ML estimates for real and hypothetical materials (not calculations):

formula; symmetry; functional; result
BPTeS3; P1; ML-r2SCAN+rVV10; predicted least direct gap 1.60 eV
Fm-3m potassium bromide (100) with a P2/c scandium niobate (110) overlayer; -; ML-r2SCAN+rVV10; shortest distance across 2.66 Å
Rb4Cs2Ge6O15; C2/c; ML-r2SCAN + spin-orbit coupling; conduction spin splitting coefficient α 0.0000 eV Å
NaErS2; R-3m; ML-r2SCAN+rVV10; Debye temperature of the mean phonon frequency 349 K
Pnma lanthanum yttrium oxide (001)/P4_2/nmc zirconia (100) heterointerface; -; ML-r2SCAN+rVV10 with HSE06 band edges; conduction offset (film less substrate) 1.11 eV
manganese(III) metaphosphate; Pccn; ML-r2SCAN; mean field temperature 25.8 K
Y3Fe4; Fd-3m; ML-r2SCAN+rVV10; elastic constant (C12) 55 GPa
Mg2Ir2Ge3; C2/m; ML-r2SCAN; permittivity at 633 nm (ε2) 14.3